Machine-learning estimates, not calculations

## cubic RuAl(100) deposited on hexagonal LaSeF(0001)
ML-estimated r²SCAN+rVV10 results
remark: this method failed a lab check: work of separation
work of separation: 1.15 J m-2

## orthorhombic NiGe(101) deposited on monoclinic BaBiO3(111)
ML-estimated r²SCAN+rVV10 results
remark: this method failed a lab check: work of separation
work of separation: 1.67 J m-2

## Rh(001) bonded to MoSi-terminated A15-type Mo3Si(001)
ML-estimated r²SCAN+rVV10 results
remark: this method has passed no lab check, and failed one on pairs that react
work of separation: 5.08 J m-2

## P6322 BaAl2O4(0001) on P-31m CaSb2O6(11-20)
ML-estimated r²SCAN+rVV10 results
work of separation: 2.32 J m-2